Predictions of a model fitted to DFT for possibly hypothetical materials (not first-principles results)

* amorphous Ta81Fe14B5 oxide: ML-r²SCAN+rVV10 (remark: a learned potential made the glass) dens. 7.15 g/cm^3